Calculated results with some random noise added

approximate DFT-HSE06 predicts that Si on Sc's site next to Si on Sc's site in cubic Sc2O3 [Ia-3] has a charge-state transition level (0/−2) referenced to the VBM of 4.67 eV.
approximate DFT-HSE06 gives the strontium-strontium pair (Sr_Hf–Sr_Hf) in HZO (HfZrO4) [No. 7] (chemically ordered alloy) (remark: the host may rearrange around Sr_Hf–Sr_Hf(0)) a charge-state transition level (0/−2) referenced to the VBM of 1.41 eV.
approximate DFT-HSE06 gives the molybdenum-nitrogen pair (Mo_W–N_Se) in 2H-tungsten diselenide [No. 194] (remark: at or just beyond a band edge in HSE06) a charge-state transition level (+1/0) referenced to the VBM of -0.48 eV.
approximate DFT-HSE06 gives Ge on Y's site next to Ge on Y's site in cubic Y2O3 [Ia-3] a charge-state transition level (+2/0) referenced to the VBM of 3.18 eV.
approximate DFT-HSE06 predicts that S on C's site next to a vacancy of C in C [Fd-3m] has a charge-state transition level (−1/−2) referenced to the VBM of 4.89 eV.
approximate DFT-HSE06 gives a vacancy on the indium sublattice in CuAu-type GaInAs2 (chemically ordered alloy) (remark: v_In can rearrange into a lower defect) a charge-state transition level (−1/−2) referenced to the VBM of 1.22 eV.
approximate DFT-HSE06 gives Cd on In's site next to Zn on In's site in zinc-blende InP [F-43m] (remark: Cd_In–Zn_In(-1) may not be converged) a charge-state transition level (−1/−2) referenced to the VBM of 0.29 eV.
approximate DFT-HSE06 predicts that the sulfur-silicon pair (S_N–Si_Al) in wurtzite aluminum nitride [No. 186] has a charge-state transition level (+2/+1) referenced to the VBM of 4.27 eV.
approximate DFT-HSE06 predicts that Ca on Hf's site next to Mg on Hf's site in monoclinic HfO2 [P21/c] (remark: the host may rearrange around Ca_Hf–Mg_Hf(0); the host may rearrange around Ca_Hf–Mg_Hf(-2)) has a charge-state transition level (0/−2) referenced to the VBM of 1.72 eV.
approximate DFT-HSE06 gives a substitutional indium impurity in diamond cubic silicon [No. 227] a charge-state transition level (0/−1) referenced to the VBM of 0.54 eV.
approximate DFT-HSE06 gives the fluorine-hydrogen pair (F_O–H_i) in α-aluminum oxide a charge-state transition level (+2/0) referenced to the VBM of 4.61 eV.
approximate DFT-HSE06 predicts that the vacancy-hydrogen pair (V_O–H_i) in zircon-type hafnium orthosilicate (remark: the atom fills the vacancy) has a charge-state transition level (+1/−1) referenced to the VBM of 5.86 eV.